ML estimates for known or invented materials (not simulated directly).

Sr₂WO₅ [P2₁/c]
functional: ML-HSE06
remark: without LO-TO splitting
top optical phonon: 894 cm-1

Hg3BeTe4 [I-42m]
functional: ML-r2SCAN+rVV10
remark: without LO-TO splitting
top optical phonon: 424 cm-1